Estimated by a model fitted to DFT

- monoclinic HfO2, nearest-neighbor pair of a sodium interstitial and the oxygen vacancy: ML-predicted HSE06 pair binding energy (v_O(0) + Na_i(+1) → v_O–Na_i(+1)) 0.64 eV